Machine-learning estimates, not calculations

At the ML-r²SCAN+rVV10 level, R-3m AgScO2(0001) on Cmc21 Zn2PN3(100) shows a work of separation of 1.6 J/m^2. According to ML-r²SCAN+rVV10, a Li(100)/ScB12(100) stack has a work of separation of 2.7 J/m^2. At the ML-r²SCAN+rVV10 level, I4/m CsAgO(101) on R-3 CaPtF6(01-12) shows a work of separation of 0.7 J/m^2. At the ML-r²SCAN+rVV10 level, Im-3m Mo(110) on Im-3m Ta(100) shows a work of separation of 4.8 J/m^2. At the ML-r²SCAN+rVV10 level, a TiB(101)/Mg3Sb2(0001) stack (remark: this method failed a lab check: work of separation) shows a work of separation of 2.5 J/m^2. At the ML-r²SCAN+rVV10 level, Pm-3m TbZn(111) on P63/mcm Hf5Si3(0001) shows a work of separation of 3 J/m^2. At the ML-r²SCAN+rVV10 level, Cmcm ZrSi2(001) on R-3m CdCN2(01-12) (remark: this method failed a lab check: work of separation) shows a work of separation of 1.2 J/m^2. According to ML-r²SCAN+rVV10, Pm-3m LaZn(111) on I4/mmm TiAl3(001) has a work of separation of 2.5 J/m^2.